Calculated results with some random noise added

1. α-Al2O3 in R-3c, C_O-Ti_Al pair: approximate HSE06 transition level above valence band (+3/+1) 2.27 eV
2. monoclinic ZrO2, Ge_Zr-Y_Zr complex: approximate HSE06 (remark: the host may rearrange around Ge_Zr–Y_Zr(+1)) transition level above valence band (+1/0) 0.67 eV